# Machine-learning estimates for real and hypothetical materials (not first-principles results)

ML-r2SCAN+rVV10 gives Sc4AsTe2Se (space group P2/m, No. 10) an absorptive part of the interband relative permittivity at 0.5 eV of 19.

ML-r2SCAN gives Ba2Pd4SnGe3 (space group P-4m2, No. 115) an elastic modulus (E) of 70 GPa.

ML-r2SCAN predicts that Ca2Au2In (space group Immm, No. 71) has a plasmonic FOM (−Re ε/Im ε) at 633 nm of 1.2.

ML-r2SCAN+rVV10 predicts that As2Te2S(021) surface (space group C2/m, No. 12) has a predicted E_gap at the surface of 0.6 eV.

ML-r2SCAN predicts that NaSrC3N8 (space group Fddd, No. 70) has a single-crystal elastic constant C13 of 28 GPa.

ML-r2SCAN gives Na2YAg2BiO6 (space group C2/m, No. 12) a vibrational free energy at 100 K of 47 meV per atom.

ML-r2SCAN and HSE06 predicts that Cu2MoO2(PO4)2 (space group C2/m, No. 12) has an ionic dielectric constant of 5.

ML-r2SCAN+U gives RbPbCrF6 (space group P3, No. 143) a cv at 298 K of 0.43 J g⁻¹ K⁻¹.

ML-r2SCAN gives Ag3In2 (space group Immm, No. 71) a L* of 91.

ML-r2SCAN predicts that the neutral O vacancy (V_O) in Bi2(SO4)3 (space group C2/c, No. 15) has a change in net spin moment caused by a single vacancy of 0.00 Bohr magnetons.

ML-r2SCAN predicts that ThAuSi (space group P-6m2, No. 187) has a visible light transmission (VLT) through a 10 nm film of 27 %.

ML-r2SCAN gives La4Ce4CuNi3Pd4 (space group C222, No. 21) an absorptive part of the interband relative permittivity at 2 eV of 18.

ML-r2SCAN predicts that Mg8MnAlZnPd2 (space group P4/mmm, No. 123) has a spectral width of the hyperbolic regime of 0.00 eV.

ML-r2SCAN gives Y3Ni2Cu3 (space group Pma2) a ρλ product along the least favorable axis of 24 ×10⁻¹⁶ Ω m².

ML-r2SCAN+rVV10 and r2SCAN predicts that Sr2TeS (space group R-3m) has a polaron binding energy Ep (holes) of 56 meV.

ML-r2SCAN predicts that Ni4Hg2Pd2Pt3 (space group P-3m1) has an absorptive part of the interband relative permittivity at 1.5 eV of 26.